This document contains no calculations or measurements, only machine-learned estimates of what each named method would give. Some random noise has been added.

System: Ag(111) on Fe2P-type Pd2Si(11-21) with 4.7 C atoms per square nanometre where the two meet (remark: not checked against measurements); functional: ML-r2SCAN; work of separation (relaxed separated slabs minus the joined interface, per unit area, with the impurity on its preferred side): 1.5 J/m².
The ML-HSE06 prediction for the overall binding energy of a monovacancy with two Mg and one Zn substituted in its first shell in silicon (remark: all defects neutral) is about 5.8 eV.
Result for Si2N2O containing C on the Si sublattice and one Se atom in place of a host O atom as nearest neighbours, ML-HSE06 level, binding energy (separated minus paired, all defects neutral): about 1.61 eV.
With exchange and correlation described by ML-r2SCAN, the energy of segregation (dopant at the optimal interface site minus dopant in the semiconductor) for an interstitial Zr atom placed at the Ir2Si-on-Ge(001) interface (remark: an idealized interface) is about -3.39 eV.
For the pair dissociation energy (energy needed to split the neutral pair into isolated neutral defects) of a defect pair in SiGe, ordered as zinc blende (the real alloy is random) with substitutional Cu on the Si site next to one Au atom in place of a host Si atom, ML-HSE06 yields 0.4 eV.
Applied to an interstitial F atom at an interface site in the Pt/Si(110) stack (remark: an idealized interface), ML-r2SCAN gives the bulk-to-interface transfer energy (dopant energy at the best interface site minus that in the semiconductor) as -2.0 eV.
The ML-HSE06 complex binding energy (sum of the two neutral formation energies minus that of the neutral pair) for the 1NN complex of a single N atom replacing Si with Hf on the Ge sublattice in SiGe, ordered as zinc blende (the real alloy is random) is 2.8 eV.
The ML-r2SCAN functional places the relaxed separation work for RuAl(110) on ruthenium diboride-type RuB2(210) with 9.4e14 B atoms per square centimetre where the two meet (remark: not checked against measurements) at 3.2 J/m².
For the Ir(111)/Ti-ended Ti5Si3(10-11) (Mn5Si3 structure) boundary decorated with 7.4 Cr atoms per square nanometre (remark: this method has passed no lab check, and failed one on pairs that react), ML-r2SCAN+rVV10 gives the relaxed separation work (lower of the values for leaving the impurity on the film or on the substrate) as about 5.3 J/m².
For the segregation energy for interstitial Fe where TaSi2 meets SiGe(110) (remark: an idealized interface), the ML-r2SCAN value is -2.7 eV.
The entry for a defect pair in InP (F-43m) with Sb on the In sublattice next to the Ti_In substitutional defect records the ML-HSE06 defect-pair binding energy (all species neutral, positive for attraction) as 0.6 eV.
When a single Ta interstitial where EuSi2 meets Si(110) (remark: an idealized interface) is treated with ML-r2SCAN, the dopant segregation energy (best interface site relative to the semiconductor interior, negative if the interface is preferred) is -3.4 eV.
For reference, the ML-r2SCAN relaxed film-substrate work of separation for Al3Sc(111)/AlF3(01-12) (rhombohedral trifluoride structure) with an amount of Cl equivalent to 0.30 ML between film and substrate (remark: not checked against measurements) is 0.4 J/m².
Here the segregation energy per atom (most stable interface position minus a position inside the semiconductor) for an interstitial Zn atom at the interface of Si(111) with an overlayer of HfGe (remark: an idealized interface) is given by ML-r2SCAN as about -1.6 eV.
Turning to the S interstitial paired with B at an interstitial site at nearest-neighbour distance in zinc-blende CdTe (remark: all defects neutral), the ML-HSE06 pairwise binding energy amounts to 3.5 eV.
